Note: every value here is a machine-learned estimate of the named method's result; none was calculated or measured. Some random noise has been added.

What does estimated HSE give for the association energy (neutral pair from neutral constituents, energy released on pairing) of the Ge_Si-Ti_Si associate in Si-I? 0.4 eV.
Our estimated HSE estimate of the E_bind (positive means attraction) for neutral defects for Te substituting for N neighboring Ti substituting for Si (Te_N–Ti_Si) in β-silicon nitride is 1.7 eV.
The entry for the Bi(S)–Alᵢ center in 2H-molybdenum disulphide records the estimated HSE pair binding energy (neutral pair from neutral constituents, energy cost of separating the pair) as 0.9 eV.
This section concerns an extra Zn atom between lattice sites bound to the N3V complex in Si-I, whose trap binding energy (last interstitial only, all species neutral, positive if trapped) in estimated HSE is 3.2 eV.
Going by estimated HSE, the binding energy (drop in energy from two distant neutral defects to one neutral pair) for a defect pair in 1L-WSe2 with a single Se vacancy next to an added Cr atom on top of the layer should be about 2.32 eV.
When Sb substituting for Mo adjacent to one H atom adsorbed on the sheet in 1L-MoTe2 is treated with estimated HSE, the neutral binding energy (referenced to the two isolated neutral defects, positive if pairing is favoured) is about 1.5 eV.
For a nearest-neighbor Au(Ge)–Ag(i) pair in zincblende Si0.5Ge0.5 (long-range-ordered alloy), the binding energy (positive if they attract) (between neutral defects) at the estimated HSE level of theory is 1.2 eV.
The entry for a single Sn atom replacing Si where Ti3Ir meets silicon(110) (remark: an idealized interface) records the estimated r²SCAN interface segregation energy as about -0.7 eV.
The estimated r²SCAN data give the solute segregation energy (energy with the dopant at its preferred interface site less that with it in the semiconductor) for one N atom in place of a host Si atom at an interface site in the V4As3/silicon(111) stack (remark: an idealized interface) as -2.3 eV.
Here the dopant segregation energy (best interface site relative to the semiconductor interior, negative if the interface is preferred) for one Co atom in an interstitial position at the interface of La5Si3 on SiGe(001) (remark: an idealized interface) is given by estimated r²SCAN as about -2.4 eV.
Estimated r²SCAN+rVV10 puts the interfacial work of separation (both surfaces relaxed, impurity retained by the one that binds it more strongly) for osmium(0001) on Pt-terminated PtCoO2(0001) with 8.3e14 P atoms per square centimetre trapped beneath the film (remark: this method has passed no lab check, and failed one on pairs that react) at 3.7 J m⁻².
When one O atom in an interstitial position at an interface site in the ZrRh3/silicon(001) stack (remark: an idealized interface) is treated with estimated r²SCAN, the dopant segregation energy (positive if the dopant prefers the semiconductor interior to every interface site) is -0.02 eV.
The short answer is that the estimated HSE binding energy (positive if they attract) (between neutral defects) for a pair made of Sb-site Cl and the Pt interstitial (Cl_{Sb}–Pt_{i}) in zinc blende GaSb (F-43m) is about 1.2 eV.
For a system consisting of the Be_Si-Ag_i associate in Si, the estimated HSE E_bind (isolated defects minus complex) for neutral pair from neutral constituents is about 1.80 eV.
At the estimated r²SCAN level, the interface segregation energy for Al on a host lattice site at the interface that silicon(111) forms with niobium-germanium (remark: an idealized interface) is -1.6 eV.
